Machine-learning estimates for materials that may not exist:

compound & space group & theory & logarithmic volume derivative of the magnetic moment \\
\hline
Cu$_{3}$(TeO$_{3}$)Br$_{3}$ & #2 & ML-r2SCAN meta-GGA & 0.1 \\
Nb$_{3}$Mn$_{8}$In & #156 & ML-r2SCAN meta-GGA & 1.8 \\
Ni$_{2}$FeWO$_{6}$ & #1 & ML-r2SCAN+U & 0.1 \\
Mg$_{2}$FeNi$_{2}$BS$_{8}$ & #74 & ML-r2SCAN meta-GGA & 1.0 \\
Mo$_{3}$NiO$_{7}$ & #1 & ML-r2SCAN+U & 0.3 \\
Y$_{2}$MoGe$_{3}$ & #25 & ML-r2SCAN meta-GGA & 2.9 \\
SrNiRuO$_{6}$ & #5 & ML-r2SCAN+U & 0.2 \\
La6VAs2 & P213 & ML-r2SCAN+rVV10 & 2.3 \\
V12MnAl3 & Pmmm & ML-r2SCAN meta-GGA & 5.3 \\
FeTa$_{3}$O$_{6}$ & #182 & ML-r2SCAN meta-GGA & 0.2 \\
Hf8MnFeCoCuB4 & P1 & ML-r2SCAN meta-GGA & 2.4 \\
Mg$_{2}$NiTe$_{4}$O$_{10}$Br$_{2}$ & #2 & ML-r2SCAN+U & 0.0 \\
CH$_{2}$NiO$_{3}$ & #148 & ML-r2SCAN+U+rVV10 & 0.0 \\
Y$_{2}$ScV$_{6}$Si$_{6}$ & #139 & ML-r2SCAN meta-GGA & 5.5 \\
Fe3Au & Pmma & ML-r2SCAN meta-GGA & 0.4 \\
Mn$_{3}$AlVZn$_{3}$Co$_{8}$ & #99 & ML-r2SCAN meta-GGA & 1.1 \\